All results below come from a machine-learned surrogate that estimates what the named method would give; none is a calculation or measurement. Some random noise has been added.

The entry for O on P's site next to interstitial Hf in zinc-blende InP (F-43m) records the ML-HSE binding energy for neutral defects (positive means attraction) as 1.0 eV.
In the case of a substitutional silver impurity next to lithium in an interstitial position (Ag_{Si}–Liᵢ) in diamond cubic Si, the binding energy (positive if they attract) (between neutral defects) from ML-HSE is 0.89 eV.
With the ML-r2SCAN+rVV10 functional, the relaxed separation energy per unit area for Ni (111)/Ta-terminated TaN (0001) (ε-TaN structure) with C at a dose of 2.9e14 cm^-2 between film and substrate (remark: this method has passed no lab check, and failed one on pairs that react) works out to 5.5 J/m².
Turning to a pair made of Si-site Ni and Si-site Au (Ni_Si–Au_Si) in zinc-blende SiGe (chemically ordered alloy), the ML-HSE Eb for neutral defects (energy released on pairing) amounts to 0.4 eV.
Result for the defect in Si made by adding the Mn interstitial to a cluster of two P substituted next to a vacancy, ML-HSE level, capture energy (drop in energy on adding one neutral interstitial to the neutral cluster): 3.5 eV.
Here the relaxed separation work (lower of the values for leaving the impurity on the film or on the substrate) for LaScO3 (010) (orthorhombic perovskite structure) coated with Ti (0001), with O at a coverage of 1 ML at the boundary (remark: not checked against measurements) is given by ML-r²SCAN as 1.9 J/m².
Next is the Ce (001)/Zr-terminated ZrB2 (0001) (aluminium diboride structure) interface with Cl at a dose of 6.7e14 cm^-2 (remark: not checked against measurements), where ML-r²SCAN puts the relaxed work of separation (cost per unit area of detaching the film, with the impurity on the more favourable face) at about 0.7 J/m².
With exchange and correlation described by ML-HSE, the binding energy of the complex (positive if bound) for neutral pair from neutral constituents for a pair made of a strontium-on-gallium substitution and a nitrogen vacancy in GaN is about 4.23 eV.
Evaluating the binding energy (positive if they attract) (between neutral defects) for a bismuth–yttrium defect pair (Bi_N–Y_B) in h-boron nitride (P6_3/mmc, No. 194) with ML-HSE gives 2.8 eV.
For reference, the ML-r2SCAN+rVV10 work of adhesion (energy per area to part the interface into relaxed surfaces, leaving the impurity where the energy is lower) for S-terminated Ti2SC (0001) (211 MAX structure) coated with W (110), with a sheet density of 6.8e14 Al atoms per cm² at the boundary (remark: this method has passed no lab check, and failed one on pairs that react) is 2.20 J/m².
The ML-r2SCAN+rVV10 work of separation (relaxed separated slabs minus the joined interface, per unit area, with the impurity on its preferred side) for the NiAl (110)/CoSi2 (110) (fluorite structure) junction incorporating H at a coverage of 0.55 ML (remark: this method has passed no lab check, and failed one on pairs that react) is about 1.5 J/m².
Density functional theory with ML-HSE puts the binding energy (positive if they attract) (between neutral defects) for interstitial Au next to interstitial O in diamond-cubic Ge (Fd-3m) at 0.7 eV.
Based on ML-HSE, the binding energy (positive if they attract) (between neutral defects) for the P-Co pair (P<sub>S</sub>–Co<sub>i</sub>) in tungstenite (WS<sub>2</sub>) (P6<sub>3</sub>/mmc) is estimated at about 1.78 eV.
If you need the separation energy per unit area (after relaxation, impurity kept on the side that minimizes the energy) for Zn (0001) in contact with SrMoO4 (001) (scheelite structure) across an interface containing O at 11.5 atoms per nm² (remark: this method failed a lab check: a work of adhesion's change between two substrates), ML-r2SCAN+rVV10 gives 0.4 J/m².
